Estimates for ideal, clean interfaces

estimated r2SCAN+rVV10 gives ThRh₃(100) with a Sr(101̄1) overlayer a separation work of 2.82 J/m^2.

estimated r2SCAN+rVV10 predicts that R-3 ZnTiO3(0001) on R-3m TlSbTe2(0001) has a separation work of 0.36 J/m^2.

estimated r2SCAN+rVV10 gives Mg(0001) with a VB(010) overlayer a separation work of 2.83 J/m^2.

estimated r2SCAN+rVV10 predicts that ZrTe₃(001) with a Mo₂N(001) overlayer has a separation work of 1.55 J/m^2.

estimated r2SCAN+rVV10 gives Co₃O₄(110) with a VB₂(101̄1) overlayer (remark: this method failed a lab check: work of separation) a separation work of 2.62 J/m^2.

estimated r2SCAN+rVV10 predicts that La(111) in contact with Ta₂Si(101) (remark: this method has passed no lab check, and failed one on pairs that react) has an ideal work of separation (W_sep) of 2.94 J/m^2.

estimated r2SCAN+rVV10 predicts that K₂PtS₂(011) with a MgH₂(100) overlayer has a separation work of 0.29 J/m^2.

estimated r2SCAN+rVV10 predicts that ScAl₃(100) with a PtCoO₂(0001) overlayer has a separation work of 6.44 J/m^2.